Neural-network predictions for real and hypothetical materials.

compound & symmetry & functional & remark & result \\
\hline
Al$_{2}$Ge & Immm & ML-r2SCAN & - & orientation-averaged linear expansion coefficient α(300 K) 21.0 ×10⁻⁶ K⁻¹ \\
Re/amorphous SiO$_{2}$ & - & ML-r2SCAN & a learned potential made the glass; this method failed a lab check & gate electrode EWF 4.29 eV \\